{"formula": "GaN(10-10)–Zr5Pb3 interface", "xc": "ML-r2SCAN", "interface energy [J m-2]": 0.01}
{"formula": "Si(001)–Ru2P interface, with Te segregation", "xc": "ML-r2SCAN", "interface energy [J m-2]": 0.32}
{"formula": "InGaP2(001)–YIr2 interface", "xc": "ML-r2SCAN", "interface energy [J m-2]": 0.02}
{"formula": "4H-SiC(0001)–Nb3Pt interface", "xc": "ML-r2SCAN", "interface energy [J m-2]": 1.60}
{"formula": "Ni3Ge on ZnO(000-1)", "xc": "ML-r2SCAN", "interface energy [J m-2]": 1.59}
{"formula": "AlN(10-10)–WIr interface", "xc": "ML-r2SCAN", "interface energy [J m-2]": 2.96}
{"formula": "O-terminated diamond(001)–Re interface", "xc": "ML-r2SCAN", "interface energy [J m-2]": -0.40}
{"formula": "diamond(110)–ZrRh3 interface", "xc": "ML-r2SCAN", "interface energy [J m-2]": 3.96}
{"formula": "CdZnTe2(110)–GdSi interface", "xc": "ML-r2SCAN", "interface energy [J m-2]": -0.16}
{"formula": "In2AsP(110)–Mg interface", "xc": "ML-r2SCAN", "interface energy [J m-2]": -0.54}
{"formula": "CoSi on InAlAs2(110)", "xc": "ML-r2SCAN", "interface energy [J m-2]": 1.75}
{"formula": "ZnO(0001)–TiGe2 interface", "xc": "ML-r2SCAN", "interface energy [J m-2]": -1.45}
{"formula": "Cr3Si on CdS(10-10)", "xc": "ML-r2SCAN", "interface energy [J m-2]": 1.77}
{"formula": "IrO2 on ZnO(000-1)", "xc": "ML-r2SCAN", "interface energy [J m-2]": 1.36}
{"formula": "AlGaSb2(110)–CrB interface", "xc": "ML-r2SCAN", "interface energy [J m-2]": 1.74}
{"formula": "AlN(000-1)–V3Pd interface", "xc": "ML-r2SCAN", "interface energy [J m-2]": 2.28}
{"formula": "PtSi on 4H-SiC(0001)", "xc": "ML-r2SCAN", "interface energy [J m-2]": 1.35}
{"formula": "InP(001)–TiPt8 interface", "xc": "ML-r2SCAN", "interface energy [J m-2]": -0.01}
{"formula": "c-BN(110)–La3Sn7 interface", "xc": "ML-r2SCAN", "interface energy [J m-2]": 2.94}
{"formula": "Pd5B2 on 6H-SiC(0001)", "xc": "ML-r2SCAN", "interface energy [J m-2]": 1.28}
{"formula": "SiGe(110)–ZrCu5 interface", "xc": "ML-r2SCAN", "interface energy [J m-2]": 0.46}
{"formula": "AlGaSb2(001)–Mo2C interface", "xc": "ML-r2SCAN", "interface energy [J m-2]": 1.45}
{"formula": "Ni3Sb on In2AsP(001)", "xc": "ML-r2SCAN", "interface energy [J m-2]": 0.52}
{"formula": "ZnO(10-10)–Ta5B6 interface", "xc": "ML-r2SCAN", "interface energy [J m-2]": 1.37}